Machine-learning estimates, not calculations

Task: estimate the ML-r2SCAN+rVV10 result for a film of NdZn(110) [Pm-3m] on Mo2GaC(10-12) [P6_3/mmc].
Answer: work of separation per unit area 2.9 J/m2

Task: estimate the ML-r2SCAN+rVV10 result for a film of tantalum nitride (10-11) [P-6m2] on FeAl3Si2(100) [Pbcn].
Answer: work of separation per unit area 3.3 J/m2

Q: What does ML-r2SCAN+rVV10 give for a film of TmNiSb(100) [F-43m] on silver indium telluride (001) [I-42d]?
A: The work of separation per unit area is 1.6 J/m2.

Q: What does ML-r2SCAN+rVV10 give for a film of ditantalum boride (101) [I4/mcm] on scandium arsenide (100) [Fm-3m]?
A: The work of separation per unit area is 2.8 J/m2.

Task: estimate the ML-r2SCAN+rVV10 result for a film of molybdenum monocarbide (11-20) [P-6m2] on CuBSe2(103) [I-42d] (remark: this method failed a lab check: work of separation).
Answer: work of separation per unit area 2.1 J/m2

Q: What does ML-r2SCAN+rVV10 give for a film of chromium monoboride (021) [Cmcm] on cobalt(0001) [P6_3/mmc]?
A: The work of separation per unit area is 5.5 J/m2.

Task: estimate the ML-r2SCAN+rVV10 result for a film of palladium monogermanide (011) [Pnma] on K2PtS2(011) [Immm] (remark: this method failed a lab check: work of separation).
Answer: work of separation per unit area 0.8 J/m2

Task: estimate the ML-r2SCAN+rVV10 result for a film of SrPd2(111) [Fd-3m] on gallium(II) sulfide (0001) [P6_3/mmc] (remark: this method failed a lab check: work of separation).
Answer: work of separation per unit area 1 J/m2

Q: What does ML-r2SCAN+rVV10 give for a film of thallium(I) oxide (0001) [R-3m] on KDyS2(10-14) [R-3m]?
A: The work of separation per unit area is 0.4 J/m2.

Q: What does ML-r2SCAN+rVV10 give for Fm-3m Cu(110) on Fd-3m MgSc2S4(110) (remark: this method failed a lab check: work of separation)?
A: The work of separation per unit area is 1.3 J/m2.

Q: What does ML-r2SCAN+rVV10 give for a film of terbium(10-10) [P6_3/mmc] on trititanium aluminide (10-10) [P6_3/mmc]?
A: The work of separation per unit area is 2.9 J/m2.

Task: estimate the ML-r2SCAN+rVV10 result for fluorite-structured nickel disilicide (110) with a zinc(0001) overlayer (remark: this method has passed no lab check, and failed one on pairs that react).
Answer: interface separation energy 1.7 J/m2

Q: What does ML-r2SCAN+rVV10 give for P63/mmc TaS2(0001) on P63/mmc SrAgP(0001) (remark: this method failed a lab check: work of separation)?
A: The work of separation per unit area is 1.3 J/m2.

Q: What does ML-r2SCAN+rVV10 give for P6/mmm SrAg5(10-10) on I-42d AgGaTe2(110) (remark: this method failed a lab check: work of separation)?
A: The work of separation per unit area is 1.3 J/m2.

Task: estimate the ML-r2SCAN+rVV10 result for a film of lead(100) [Fm-3m] on sodium(110) [Im-3m].
Answer: work of separation per unit area 0.9 J/m2

Task: estimate the ML-r2SCAN+rVV10 result for Im-3m V(111) on Fm-3m TiN(100).
Answer: work of separation per unit area 3.8 J/m2

Q: What does ML-r2SCAN+rVV10 give for a film of hafnium oxide (100) [Pca2_1] on barium sulfide (100) [Fm-3m]?
A: The work of separation per unit area is 0.8 J/m2.

Task: estimate the ML-r2SCAN+rVV10 result for P21/m Ir4Si5(001) on Pnma SrH2(100) (remark: this method failed a lab check: work of separation).
Answer: work of separation per unit area 2 J/m2

Task: estimate the ML-r2SCAN+rVV10 result for a film of lead titanate (100) [Pm-3m] on silicon disulfide (110) [Ibam].
Answer: work of separation per unit area 0.4 J/m2

Q: What does ML-r2SCAN+rVV10 give for R-3c Cr2O3(0001) on Pnma TlAgTe(001)?
A: The work of separation per unit area is 1.2 J/m2.

Q: What does ML-r2SCAN+rVV10 give for a film of tetrapalladium sulfide (100) [P-42_1c] on thulium nitride (100) [Fm-3m] (remark: this method failed a lab check: work of separation)?
A: The work of separation per unit area is 2.4 J/m2.

Task: estimate the ML-r2SCAN+rVV10 result for Pnma Cr3C2(100) on I-42d AgAlS2(101) (remark: this method failed a lab check: work of separation).
Answer: work of separation per unit area 2.3 J/m2

Q: What does ML-r2SCAN+rVV10 give for a film of LuMg(110) [Pm-3m] on ditantalum nitride (0001) [P-31m]?
A: The work of separation per unit area is 3.8 J/m2.

Q: What does ML-r2SCAN+rVV10 give for a film of Pd3B(001) [Pnma] on potassium(100) [Im-3m]?
A: The work of separation per unit area is 1.4 J/m2.